# Learned estimates of DFT results

ML-r²SCAN+rVV10 run on ZrIrPd6O16 (R-3m) finished: estimated bandgap = 0.2 eV
ML-SCAN run on MgGd2O4 (Pnma) finished: estimated bandgap = 4.0 eV